Estimates for ideal, clean interfaces

crystal & method & remark & separation work [J/m²] \\
\hline
cubic ZrMo$_{2}$ (111)/tetragonal Co$_{2}$B (110) & surrogate r2SCAN+rVV10 & - & 5.1 \\
fcc Cu (100)/chalcopyrite CuBS$_{2}$ (103) & surrogate r2SCAN+rVV10 & this method failed a lab check: work of separation & 1.4 \\
Fd-3m MgAl2O4(100) on C2/c Ba2ZnO3(001) & surrogate r2SCAN+rVV10 & - & 2.1 \\
tetragonal Pt$_{3}$Ge (211)/tetragonal SnO$_{2}$ (101) & surrogate r2SCAN+rVV10 & this method failed a lab check: work of separation & 1.6 \\